Please note that all values here are machine-learned estimates of the indicated method's results, not actual calculations or measurements. Some random noise has been added.

For an overlayer of Ta(110) on Sc2O3(110) (bixbyite structure) with an amount of O equivalent to 0.56 ML at the buried interface (remark: this method failed a lab check: a work of adhesion's change between two substrates), the work of adhesion (energy per area to part the interface into relaxed surfaces, leaving the impurity where the energy is lower) expected from ML-r2SCAN+rVV10 is 1.4 J/m2.
Here the best-site segregation energy for the LaCu2 (relaxed from COD 1524225)/Si(001) interface with Sb occupying one Si site (remark: an idealized interface) is given by ML-r2SCAN as -1.2 eV.
ML-HSE06 predicts the pair binding strength (energy by which the neutral pair lies below its separate neutral constituents) for SiGe (F-43m) with one Al atom in an interstitial position sitting right next to an extra C atom between lattice sites to be 2.2 eV.
Going by ML-HSE06, the pair binding energy (energy of the isolated neutral defects minus that of the neutral pair) for SiGe (F-43m) with the Ni interstitial sitting right next to a single Hf atom replacing Ge should be 0.9 eV.
For the segregation energy per atom (most stable interface position minus a position inside the semiconductor) for the Si_Ge substitutional defect at an interface site in the Os/Ge(001) stack (remark: an idealized interface), the ML-r2SCAN value is 0.0 eV.
What does ML-r2SCAN give for the segregation energy (minimum dopant energy over interface sites minus its energy within the semiconductor) of an extra Ta atom between lattice sites at the Pt3In/Si(110) interface (remark: an idealized interface)? about -2.6 eV.
For bixbyite Sc2O3 containing an interstitial Pt atom and the Ba_Sc substitutional defect as nearest neighbours, the ML-HSE06 binding energy (energy released when two neutral defects form a neutral pair) is 4.7 eV.
Result for the Zr-on-Ca substitution adjacent to Sb on the F sublattice in CaF2 (Fm-3m) (remark: all defects neutral), ML-HSE06 level, pairwise binding energy: 3.16 eV.
Note on an extra Cl atom between lattice sites where Y (hcp) meets Si(111) (remark: an idealized interface): segregation energy per atom (most stable interface position minus a position inside the semiconductor) with ML-r2SCAN is -5.5 eV.
Using ML-r2SCAN+rVV10, we find that the interfacial work of separation (both surfaces relaxed, impurity retained by the one that binds it more strongly) for CuPd(110) on Hf-ended SrHfO3(101) (orthorhombic perovskite structure) with an amount of P equivalent to 1/2 ML where the two meet (remark: this method failed a lab check: a work of adhesion's change between two substrates) is 1.0 J/m2.
For reference, the ML-HSE06 binding energy (drop in energy from two distant neutral defects to one neutral pair) for the Br-on-S substitution next to Hf at a site normally held by W in bulk 2H-WS2 is about 1.42 eV.
For the nearest-neighbour pair of an extra Ta atom between lattice sites and the B-on-Ti substitution in anatase TiO2, we find the ML-HSE06 binding energy (energy released when two neutral defects form a neutral pair) to be 4.5 eV.
